Formula	Symmetry	Case	Functional	Remark	Result
a-Si₀.₅₉Sc₀.₃₆Ti₀.₀₅OxNy (N/(N+O) = 0.39)	-	-	ML-DFT (r2SCAN)	a learned potential made the glass	formation energy -2.41 eV/atom
amorphous Si63Al37 oxynitride with 24% N	-	-	ML-hybrid DFT (HSE06)	a learned potential made the glass	estimated gap with tail states 4.74 eV
a-Sb₅Se₈₈Te₇	-	-	ML-r2SCAN with HSE06's shift	a learned potential made the glass; this method failed a lab check	estimated Tauc gap 1.20 eV
Li₁₅Pt₁₆Rh	Fm3̄m	-	ML-DFT (r2SCAN)	-	shear modulus 53 GPa
amorphous As85Al15 oxide	-	-	an ML model of a learned potential	-	density 3.38 g/cm³
largely disordered Zr3Rh on amorphous Al2O3 with 4.5 O/nm² between them	-	-	ML-DFT (r2SCAN)	a learned potential made the glass; this method failed a lab check	effective work function 3.57 eV
La₂Si₂O₇	C2/m	zirconium dopant on a lanthanum site	ML-hybrid DFT (HSE06)	further charges may be stable	transition level above valence band (0/-1) 6.18 eV
Li₅TaO₅	C2/m	-	ML-hybrid DFT (HSE06)	-	estimated band gap 5.33 eV
Al₉Ge₁₀Mo₅Pt₁₂	I4mm	-	ML-DFT (r2SCAN)	-	formation energy -0.61 eV per atom
CaSc2S4	Pnma	Ba on Ca's site	ML-hybrid DFT (HSE06)	further charges may be stable	transition level above valence band (+1/0) 0.01 eV
Rb₂ZnI₄	P2₁	-	ML-r2SCAN+rVV10	-	bulk modulus 11.1 GPa
MgSnSb2	I-42d	(101) surface	ML-r2SCAN+rVV10	-	surface energy 0.65 J/m²
Zn(0001) on RhSi(001) (FeSi structure)	-	-	ML-r2SCAN+rVV10	this method failed a lab check	work of separation 1.77 J/m²
BaO2	C2/c	(10-1) surface, from the bulk band edges	ML-DFT (r2SCAN)	-	ionization potential 4.37 eV
Sr₀.₅Pb₀.₅ZrO₃/BaZrO₃ heterojunction on La₀.₅Y₀.₅Ga₀.₂₅Sc₀.₇₅O₃(001)	-	-	an ML model of a dielectric-dependent hybrid + SOC	this method failed a lab check	hole barrier from the first layer into the second 1.32 eV
Ba₂AgScO₆	Pm	-	ML-DFT (r2SCAN)	-	mean electron effective mass 1.30 electron masses
amorphous B₂₁Fe₅₁Ni₂₈ alloy	-	-	ML-DFT (r2SCAN)	a learned potential made the glass	density 7.67 g/cm³
Ti₂Nb₆Mo	P1̄	-	ML-DFT (r2SCAN)	-	bulk modulus 163 GPa
Sr₆SiO₈	Fm3̄m	-	ML-DFT (r2SCAN)	-	static dielectric constant 14.6
crystalline Hf₃Ta in contact with a-HfO₂	-	-	ML-DFT (r2SCAN)	a learned potential made the glass; this method failed a lab check	effective work function 3.59 eV
Co₄Ge₅	I4̄3m	-	ML-DFT (r2SCAN)	-	bulk modulus 159 GPa
Rh₄CdTl₃(212) surface	P4/mmm	-	ML-DFT (r2SCAN)	-	surface energy 1.17 J/m²
Ba₈Ir₃Zr₅O₂₄	Cm	-	ML-DFT (r2SCAN)	-	static dielectric constant 33.5
Mo impurity in Ni at T = 550 K	-	-	ML-DFT (r2SCAN)	-	free energy of segregation to grain boundaries -0.28 eV
Bi₃S₄Cl	P2₁/m	-	an ML model of an optimally tuned hybrid with spin-orbit coupling	-	estimated band gap 1.75 eV
amorphous Sb77Y23 oxynitride with 40% N	-	-	ML-DFT (r2SCAN)	a learned potential made the glass	formation energy -1.44 eV/atom
LuP₃O₉	Cc	-	ML-DFT (r2SCAN)	-	electronic permittivity 2.45
Ca₂AgIn₃(110) surface	Pmm2	-	ML-DFT (r2SCAN)	-	surface energy 0.75 J/m²
Li in Cu at 900 K	-	-	ML-DFT (r2SCAN)	-	free energy of segregation to grain boundaries -0.23 eV
Sr2CaV2SnO10	C2/m	neutral O vacancy, O-rich	ML-DFT (r2SCAN)	-	formation energy 3.92 eV
Sc3GaSiPt2	P2/c	-	ML-DFT (r2SCAN)	-	plasma frequency 2.63 eV
bcc Cr	-	dilute Hf impurity	ML-DFT (r2SCAN)	-	heat of solution from its element 1.44 eV